The numbers that follow are not calculations or measurements: all are machine-learned estimates of what the specified method would give. Some random noise has been added.

Result for the carbon-on-Si substitution at the boundary between Si(111) and a film of CaGe2 (remark: an idealized interface), ML-r2SCAN level, minimum segregation energy (interface minus semiconductor interior, at the most favourable site): about 0.0 eV.
Result for a substitutional tellurium atom at an interface site in the NiGe (MnP type)/SiGe(100) stack (remark: an idealized interface), ML-r2SCAN level, segregation energy: about -1.9 eV.
Note on gold at an interstitial site at the interface of In0.8Nb0.2O1.7 on Si(100) (remark: an idealized interface; a learned potential made the glass): segregation energy (best interface site versus semiconductor bulk, negative values favour pile-up) with ML-r2SCAN is -2.2 eV.
For the best-site segregation energy for beryllium on the Si sublattice placed at the Mo3Ge-on-Si(100) interface (remark: an idealized interface), the ML-r2SCAN value is -1.98 eV.
In the ML-r2SCAN description of carbon occupying one Ge site at the Ge(100) face beneath a layer of Re (hcp) (remark: an idealized interface), the dopant segregation energy (positive if the dopant prefers the semiconductor interior to every interface site) is about -1.92 eV.
Q: What is the ML-r2SCAN segregation energy (best interface site versus semiconductor bulk, negative values favour pile-up) for the LaSi/Ge(100) interface with silicon on a host lattice site (remark: an idealized interface)? A: about -0.2 eV.
For one gallium atom in place of a host Si atom sitting between the Pt7Cu film and the Si(110) surface (remark: an idealized interface), the ML-r2SCAN segregation energy per dopant atom is -0.17 eV.
Note on the aluminum interstitial at the boundary between Si(100) and a film of NiGa (remark: an idealized interface): solute segregation energy (energy with the dopant at its preferred interface site less that with it in the semiconductor) with ML-r2SCAN is about -2.6 eV.
When the PdCoO2/Si(111) interface with interstitial zinc (remark: an idealized interface) is treated with ML-r2SCAN, the segregation energy is -2.12 eV.
Here the interfacial dopant segregation energy for one gallium atom in place of a host Ge atom at the boundary between Ge(100) and a film of LaZn5 (relaxed from COD 2233312) (remark: an idealized interface) is given by ML-r2SCAN as -0.7 eV.
In the case of tellurium on the Si sublattice at an interface site in the LaGe (relaxed from COD 7222537)/Si(111) stack (remark: an idealized interface), the segregation energy (minimum dopant energy over interface sites minus its energy within the semiconductor) from ML-r2SCAN is about -1.18 eV.
Next is the LaGe (relaxed from COD 7222537)/Ge(100) interface with a single scandium interstitial (remark: an idealized interface), where ML-r2SCAN puts the dopant segregation energy at -1.35 eV.
For reference, the ML-r2SCAN segregation energy for an interstitial platinum atom at the SiGe(100) face beneath a layer of RhO2 (remark: an idealized interface) is about -1.97 eV.
[ML-r2SCAN] The segregation energy (dopant energy at the best interface site minus that inside the semiconductor) for an extra silver atom between lattice sites at the junction of SixGe1−xO2 (x = 0.9) and Si(100) (remark: an idealized interface; a learned potential made the glass) is -2.17 eV.
